Approximate values from a learned model for known or invented materials.

ML-DFT-r2SCAN run on hexagonal RuSr3Sb3 in P-6m2, No. 187 finished: incompressibility = 42.0 GPa
ML-r2SCAN with hybrid band edges run on amorphous Zr0.9Nb0.1O2.05 on GaN (remark: a learned potential made the glass; this method failed a lab check) finished: electron tunneling barrier = 1.13 eV
ML-r2SCAN, quasi-harmonic to first order run on tetragonal arsenic dioxide in P42/mnm, No. 136 finished: mean linear thermal expansion coefficient at 300 K from r2SCAN = 11.1 ×10⁻⁶ K⁻¹
ML-DFT-r2SCAN run on tetragonal NpCa4N5 in I4/m, No. 87 finished: predicted energy gap = 1.06 eV
ML-DFT-r2SCAN run on hexagonal Ga3AuTi5 in P63/mcm, No. 193 finished: rigidity modulus = 76 GPa
ML-r2SCAN with HSE06 band edges run on Hf2Pd on an InAlP2(001) substrate (remark: this method failed a lab check) finished: n-type barrier height = 0.96 eV
ML-r2SCAN+rVV10 run on amorphous Zr60Y20Hf12Ti8 oxide (remark: a learned potential made the glass) finished: energy of formation ΔE_f = -3.71 eV per atom
ML-r2SCAN on a learned potential's paths run on monoclinic H19C15NO12 in P21/m, No. 11, migration of the N vacancy, ion charge: 2, path: the easiest finished: E_mig = 1.54 eV
ML-DFT-r2SCAN run on RbNa3Ag6F16 in P-1 finished: predicted energy gap = 0.54 eV
ML-r2SCAN+rVV10 with HSE06 band edges run on hexagonal rubidium disulfide in P-62m, No. 189, O-for-S substitution, in the growth regime where the defect forms most readily (remark: further charges may be stable) finished: formation energy with the Fermi level at midgap = 1.38 eV
ML-r2SCAN with HSE06 band edges run on trigonal Ta4Sr5O15 in P-3m1, No. 164, Sr vacancy, in the growth regime where the defect forms most readily (remark: further charges may be stable) finished: formation energy with the Fermi level at midgap = 0.77 eV
ML-HSE06, on the structure from r2SCAN run on monoclinic YNbTiO6 in Pc, No. 7 finished: high-frequency dielectric constant = 4.96